A fitted model's guesses for known or invented materials (not simulated directly):

ML-r2SCAN+rVV10 run on monoclinic Ag2PbBr2Cl2 (No. 12), (110) facet, from the bulk band edges finished: IP = 6.61 eV
ML-r2SCAN run on Ca8RaN6 (P63/mcm), (11-20) surface, from the bulk band edges finished: IP = 2.14 eV
ML-r2SCAN+U run on rhombohedral Ba3MgO4 (No. 167), (0001) facet, from the bulk band edges finished: IP = 3.07 eV
ML-r2SCAN+rVV10 run on tetragonal ZnBeTe2 (No. 122), (110) facet, from the bulk band edges finished: IP = 5.40 eV
ML-HSE06 run on orthorhombic BaAuGaSe3 (No. 20), (010) facet, from the bulk band edges finished: IP = 4.45 eV
ML-HSE06 run on ZnIn3S4 (R-3m), (10-11) surface, from the bulk band edges finished: IP = 5.64 eV
ML-HSE06 run on tetragonal Zn2Cd4Te2SeS3 (No. 122), (110) facet, from the bulk band edges finished: IP = 5.96 eV
ML-r2SCAN+rVV10 run on triclinic Cs3ZrNb3SnW6Se21 (No. 1), (2-10) facet, from the bulk band edges finished: IP = 4.50 eV
ML-HSE06 run on monoclinic KCN (No. 5), (001) facet, from the bulk band edges finished: IP = 6.51 eV
ML-r2SCAN run on monoclinic Mg(TlF4)F (No. 15), (100) facet, from the bulk band edges finished: IP = 9.83 eV
ML-HSE06 run on tetragonal Mg5TeSe4 (No. 119), (100) facet, from the bulk band edges finished: IP = 6.17 eV
ML-r2SCAN+rVV10 run on trigonal TeWO4 (No. 143), (11-22) facet, from the bulk band edges finished: IP = 6.06 eV
ML-HSE06 run on trigonal NaPdInF6 (No. 163), (10-10) facet, from the bulk band edges finished: IP = 8.29 eV
ML-r2SCAN run on orthorhombic FeC4N6 (No. 58), (010) facet, from the bulk band edges finished: IP = 6.14 eV
ML-HSE06 run on trigonal AlCr7O12 (No. 143), (11-21) facet, from the bulk band edges finished: IP = 6.96 eV
ML-r2SCAN run on monoclinic CsLaPdO3 (No. 12), (131) facet, from the bulk band edges finished: IP = 3.68 eV
ML-r2SCAN+U+rVV10 run on monoclinic Mn2SnF8 (No. 12), (10-1) facet, from the bulk band edges finished: IP = 7.35 eV
ML-HSE06 run on GeSnO4 (Cmmm), (010) surface, from the bulk band edges finished: IP = 9.00 eV
ML-HSE06 run on tetragonal TiS2 (No. 136), (101) facet, from the bulk band edges finished: IP = 6.14 eV
ML-r2SCAN run on Rb2Ag(SON)3 (P21/c), (010) surface, from the bulk band edges finished: IP = 5.07 eV
ML-r2SCAN run on rhombohedral AlBO3 (No. 148), (10-14) facet, from the bulk band edges finished: IP = 8.54 eV
ML-HSE06 run on tetragonal Hg2SiTe4 (No. 121), (114) facet, from the bulk band edges finished: IP = 5.58 eV
ML-HSE06 run on MgSr3Se4 (I-42m), (001) surface, from the bulk band edges finished: IP = 5.25 eV
ML-HSE06 run on triclinic C6H4O2N2 (No. 2), (-111) facet, from the bulk band edges finished: IP = 6.46 eV